# Neural-network predictions for known or invented materials (not calculations)

ML-DFT-r2SCAN run on Ni2RhIr2 [Immm] finished: ΔE_f = 0.04 eV atom⁻¹
ML-HSE06+SOC run on Hg0.125Mg0.875Te/Hg0.375Cd0.625S0.25Te0.75 on CdTe(110) (remark: this method failed a lab check) finished: VBO (Hg0.125Mg0.875Te relative to Hg0.375Cd0.625S0.25Te0.75) = -0.57 eV
ML-r2SCAN, quasi-harmonic to first order run on LaTaTe4 [I222] finished: r²SCAN orientation-averaged coefficient of linear thermal expansion at room temperature = 16.8 ppm/°C
ML-DFT-r2SCAN run on Sr2Pd3Bi4 [Fmmm] finished: bulk modulus K = 54 GPa